Estimated by a model fitted to DFT

At the ML-estimated HSE06 level, the (Cr_i–Cu_i) defect complex in baddeleyite-type hafnium oxide (remark: shallow levels aren't counted) shows a charge-state transition level (3+/2+) referenced to the VBM of 2.64 eV.